Estimated by a model fitted to DFT

Within ML-HSE06, Ta at a B site paired with interstitial H in bulk hexagonal BN (remark: shallow levels aren't counted) is found to have a ε(+1/0) above the valence band maximum of 3.54 eV.

Co occupying one Si site as a nearest neighbour of interstitial N in zinc-blende SiGe (an ordered alloy) was studied in estimated HSE06 (remark: shallow levels aren't counted), where its (-1/-2) level measured from the valence band maximum equals 1.05 eV.

Within surrogate HSE06, Y on the Ga sublattice next to substitutional Nb on the Zn site in InGaZnO4 in P2/m (an ordered alloy) (remark: shallow levels aren't counted) is found to have a transition level above valence band (+2/+1) of 2.63 eV.

W substituting for In beside substitutional Te on the O sublattice in bixbyite In2O3 was studied in ML-HSE06 (remark: shallow levels aren't counted), where its ε(+7/+5) above the valence band maximum equals 0.11 eV.

Within ML-HSE06, Hf replacing a Ga atom paired with a Cr_i interstitial in zinc-blende GaAs (remark: shallow levels aren't counted) is found to have a transition level above valence band (+2/+1) of 0.59 eV.

Within estimated HSE06, Fe substituting for Zn and the Si-on-Zn substitution side by side in zinc-blende ZnS in F-43m (remark: shallow levels aren't counted) is found to have a 0/-1 ionization level above the VBM of 3.33 eV.

The W_Ti-W_Ti complex in rutile TiO2 was studied in estimated HSE06 (remark: shallow levels aren't counted), where its transition level above valence band (-1/-2) equals 3.31 eV.

Within estimated HSE06, substitutional Lu on the C sublattice beside a Cl_C substitution in 3C-SiC (remark: shallow levels aren't counted) is found to have a thermodynamic charge transition level (+3/+2) from the valence band of 0.65 eV.

Substitutional Sn on the Al site directly beside interstitial K in wurtzite AlN was studied in estimated HSE06 (remark: shallow levels aren't counted), where its location of ε(-1/-2) above the valence band edge equals 5.49 eV.

Substitutional Ni on the Zn sublattice next to interstitial Cl in zinc-blende ZnSe in F-43m was studied in surrogate HSE06 (remark: shallow levels aren't counted), where its ε(0/-1) referenced to the valence band edge equals 0.79 eV.

Within ML-estimated HSE06, a nearest-neighbor pair of interstitial H and Ti in place of one Hf atom in monoclinic HfO2 in P21/c (remark: shallow levels aren't counted) is found to have an energy of the 0/-2 transition above the valence band top of 4.39 eV.

One La atom in place of a host Zr atom with Sc on the Hf sublattice as its nearest neighbour in HfZrO4 in Pc (an ordered alloy) was studied in surrogate HSE06 (remark: shallow levels aren't counted), where its energy of the +1/0 transition above the valence band top equals 0.65 eV.

Within surrogate HSE06, a Co atom at an interstitial site next to a F atom at an interstitial site in wurtzite BeO (remark: shallow levels aren't counted) is found to have a +1/0 thermodynamic level (from VBM) of 4.51 eV.

The 1NN complex of Sn occupying one Al site with Sc on the Al sublattice in α-Al2O3 was studied in estimated HSE06 (remark: shallow levels aren't counted), where its E(-1/-2) − E_VBM equals 7.84 eV.

Within estimated HSE06, Zr occupying one Zn site adjacent to the Nb_Zn substitutional defect in zinc-blende ZnTe (remark: shallow levels aren't counted) is found to have a transition level for +1/0 relative to the VBM of 1.36 eV.

Within ML-estimated HSE06, a complex of Mg in place of one Ti atom and a S atom occupying an O site in tetragonal SrTiO3 in I4/mcm (remark: shallow levels aren't counted) is found to have a +6/+4 ionization level above the VBM of 0.76 eV.